# Learned estimates of DFT results (not calculations)

cubic LiBr(100)/tetragonal HfO₂(100) interface; ML-r²SCAN+rVV10 with HSE06 band edges; VBO (film relative to the substrate): 0.9 eV
tetragonal ZrO₂(100)/cubic GeTe(110) interface, coincidence cell 4; ML-r²SCAN+rVV10 with HSE06 band edges; VBO (film relative to the substrate): -4.2 eV
cubic BaTe(100)/cubic BaSnO₃(110) interface; ML-r²SCAN+rVV10 with HSE06 band edges; VBO (film relative to the substrate): 2.5 eV
trigonal GeO₂(101̄0)/tetragonal Ba₂ZrO₄(001) interface; ML-r²SCAN+rVV10 with HSE06 band edges; VBO (film relative to the substrate): -1.2 eV
P42/mmc PtS(110) on 4H SiC(0001)A; ML-r²SCAN+rVV10 with HSE06 band edges; VBO (film relative to the substrate): 1.0 eV
C2/c BeP2(110) on I-42d MgGeP2(100); ML-r²SCAN+rVV10 with HSE06 band edges; VBO (film relative to the substrate): 0.1 eV
cubic SiC₂N₄(111)/orthorhombic CrSBr(001) interface; ML-r²SCAN+rVV10 with HSE06 band edges; VBO (film relative to the substrate): 0.1 eV
wurtz-stannite Cu₂CdSiSe₄(010)/rock-salt MgO(100) interface; ML-r²SCAN+rVV10 with HSE06 band edges; VBO (film relative to the substrate): 0.9 eV
P4/nmm BiOF(001) on P63/mmc WS2(0001); ML-r²SCAN+rVV10 with HSE06 band edges; VBO (film relative to the substrate): -2.1 eV
rhombohedral SnSb₂Te₄(0001)/rhombohedral Al₆Ge₅(101̄1) interface; ML-r²SCAN+rVV10 with HSE06 band edges; VBO (film relative to the substrate): 0.0 eV
Fm-3m K2O(111) on P63mc ZnO(10-10); ML-r²SCAN+rVV10 with HSE06 band edges; VBO (film relative to the substrate): 1.8 eV
cubic InP(111)A/zinc-blende ScP(111)B interface, coincidence cell 3; ML-r²SCAN+rVV10 with HSE06 band edges; VBO (film relative to the substrate): 0.6 eV